Estimated by a model fitted to DFT

{"compound": "cubic TiC(100)/rhombohedral Sb2Te3(0001) stack", "method": "ML-predicted r2SCAN+rVV10", "remark": "this method failed a lab check: work of separation", "separation work [J/m^2]": 0.46}
{"compound": "pyrochlore Bi2Ru2O7(111)/rhombohedral Bi3Se4(0001) stack", "method": "ML-predicted r2SCAN+rVV10", "separation work [J/m^2]": 0.66}
{"compound": "orthorhombic LiC(112)/monoclinic NdSe2(100) stack", "method": "ML-predicted r2SCAN+rVV10", "separation work [J/m^2]": 0.63}
{"compound": "tetragonal Nb3B2(100)/hexagonal MoP(10-11) stack", "method": "ML-predicted r2SCAN+rVV10", "separation work [J/m^2]": 4.07}
{"compound": "tetragonal SrO2(001)/cubic LiCl(100) stack", "method": "ML-predicted r2SCAN+rVV10", "separation work [J/m^2]": 0.72}
{"compound": "tetragonal Ba2OTe(001)/cubic FeSi(100) stack", "method": "ML-predicted r2SCAN+rVV10", "separation work [J/m^2]": 0.79}
{"compound": "cubic Co2MnSi(211)/cubic Si(111) stack", "method": "ML-predicted r2SCAN+rVV10", "remark": "this method failed a lab check: work of separation", "separation work [J/m^2]": 3.23}
{"compound": "P6/mmm ScB2(11-20) on Pca21 HfO2(100)", "method": "ML-predicted r2SCAN+rVV10", "remark": "this method failed a lab check: work of separation", "separation work [J/m^2]": 2}
{"compound": "tetragonal Pt2Si(112)/orthorhombic perovskite YScO3(001) stack", "method": "ML-predicted r2SCAN+rVV10", "remark": "this method failed a lab check: work of separation", "separation work [J/m^2]": 1.81}
{"compound": "hexagonal ZnO(10-10)/B1 NaH(100) stack", "method": "ML-predicted r2SCAN+rVV10", "separation work [J/m^2]": 1.09}
{"compound": "TiSi2(001) [Cmcm]/hexagonal PtSn(10-10) stack", "method": "ML-predicted r2SCAN+rVV10", "separation work [J/m^2]": 1.81}
{"compound": "tetragonal Sn(100)/cubic ZnTe(111)A stack", "method": "ML-predicted r2SCAN+rVV10", "remark": "this method failed a lab check: work of separation", "separation work [J/m^2]": 0.49}
{"compound": "cubic Laves phase YRh2(111)/hexagonal Be(10-10) stack", "method": "ML-predicted r2SCAN+rVV10", "separation work [J/m^2]": 3.34}
{"compound": "rhombohedral B6P(01-12)/cubic GaAs(110) stack", "method": "ML-predicted r2SCAN+rVV10", "separation work [J/m^2]": 1.67}
{"compound": "orthorhombic Pd2B(010)/pyrite-type PdSb2(111) stack", "method": "ML-predicted r2SCAN+rVV10", "separation work [J/m^2]": 2.44}
{"compound": "tetragonal Nb3Si2(110)/orthorhombic HfSi2(010) stack", "method": "ML-predicted r2SCAN+rVV10", "separation work [J/m^2]": 4.01}